| Crystal | Theory | Remark | n-type Schottky barrier [eV] |
|---|---|---|---|
| 1L-TiS₃ supported on Al (100) | ML-r2SCAN+rVV10 with HSE06 band edges | this method failed a lab check | 0.10 |
| 1L-ZrSe₂ supported on VSe₂ | ML-r2SCAN+rVV10 with HSE06 band edges | this method failed a lab check | 0.36 |
| 1L-BiOI supported on Sb (0001) | ML-r2SCAN+rVV10 with HSE06 band edges | this method failed a lab check | -0.25 |
| 1L-MoSSe (S side down) supported on Y (101̄0) | ML-r2SCAN+rVV10 with HSE06 band edges | this method failed a lab check | 0.73 |
| 1L-SnS₂ supported on CoSi₂ (111) | ML-r2SCAN+rVV10 with HSE06 band edges | this method failed a lab check | 0.15 |
| 1L-α-In₂Se₃ (octahedral In down) supported on HfN (100) | ML-r2SCAN+rVV10 with HSE06 band edges | this method failed a lab check | -0.43 |
| 1L-SnO supported on AuAl₂ (111) | ML-r2SCAN+rVV10 with HSE06 band edges | this method failed a lab check | 1.62 |
| 1L-BiOCl supported on VN (100) | ML-r2SCAN+rVV10 with HSE06 band edges | this method failed a lab check | -0.39 |
| 1L-α-In₂Se₃ (tetrahedral In down) supported on Pd (111) | ML-r2SCAN+rVV10 with HSE06 band edges | this method failed a lab check | 0.61 |
| 1L-MoSe₂ supported on Pt₃Sn (111) | ML-r2SCAN+rVV10 with HSE06 band edges | this method failed a lab check | 0.82 |
| 1L-α-In₂Se₃ (octahedral In down) supported on PdBi₂ | ML-r2SCAN+rVV10 with HSE06 band edges | this method failed a lab check | -0.50 |
| monolayer PdSe2 on Ru(11-20) | ML-r2SCAN+rVV10 with HSE06 band edges | this method failed a lab check | 1.23 |
| 1L-BiOBr supported on PdBi₂ | ML-r2SCAN+rVV10 with HSE06 band edges | this method failed a lab check | -0.44 |
| monolayer BiOI on CoSi2(111) | ML-r2SCAN+rVV10 with HSE06 band edges | this method failed a lab check | 0.06 |
| 1L-MoSSe (S side down) supported on Ti₂CCl₂ | ML-r2SCAN+rVV10 with HSE06 band edges | this method failed a lab check | 0.38 |
| 1L-phosphorene supported on AuAl₂ (111) | ML-r2SCAN+rVV10 with HSE06 band edges | this method failed a lab check | 0.42 |